Estimated by a model fitted to DFT

When Ni_i [+1] in SiGe (space group F-43m) (ordered zinc-blende) is calculated with ML-estimated r2SCAN, the migration barrier is 0.33 eV.
We ran estimated HSE06 on Mg on Ga's site next to interstitial Mn in β-Ga2O3 (space group C2/m) and found that its charge-conserving binding energy for Mg_Ga(-1) + Mn_i(+1) → Mg_Ga–Mn_i(0) is 0.67 eV.
We ran ML-predicted HSE06 on a Sn_Si substitution beside substitutional niobium on the silicon sublattice in zircon-type HfSiO4 and found that its binding energy (positive if they attract) (Nb_Si(+1) + Sn_Si(+1) → Nb_Si–Sn_Si(+2)) is -0.14 eV.
When Se(i) in the +2 charge state in ZrO2 (space group P21/c) (monoclinic) is calculated with estimated HSE06, the diffusion barrier is 2.59 eV.
When Ni on the Zr sublattice and P substituting for Si on neighbouring sites in zircon, ZrSiO4 is calculated with ML-estimated HSE06 (remark: shallow levels aren't counted), the thermodynamic +1/0 level above the valence band is 1.12 eV.
When interstitial Ru atoms [+2] in In0.5Ga0.5As, with In and Ga in alternate (001) planes (the real alloy is mostly random) is calculated with estimated HSE06, the rate-limiting migration barrier is 0.95 eV.
When W on the Hf sublattice adjacent to the Fe-on-Hf substitution in ferroelectric orthorhombic HfO2 is calculated with surrogate HSE06 (remark: shallow levels aren't counted), the E(0/-1) − E_VBM is 3.4 eV.
We ran estimated HSE06 on the K_In-P_In pair in zinc-blende InP and found that its binding energy (positive if they attract) (Fermi level at mid-gap) is 1.63 eV.
When the F_N-Ga_i complex in wurtzite GaN is calculated with ML-estimated HSE06 (remark: shallow levels aren't counted), the transition level for +5/+3 relative to the VBM is 0.61 eV.
When Lu_C with a neighbouring V_C in the -1 charge state in SiC (space group P63mc) (4H) is calculated with surrogate r2SCAN, the migration enthalpy is 4.71 eV.
When C occupying one O site next to one Ga atom in place of a host O atom in tetragonal SrTiO3 is calculated with surrogate HSE06, the pair binding energy for a Fermi level at the conduction band's bottom is 0.46 eV.
We ran estimated HSE06 on the Al-on-In substitution and Y occupying one In site side by side in cubic In2O3 and found that its binding energy (positive if they attract) (Fermi level at mid-gap) is 0.05 eV.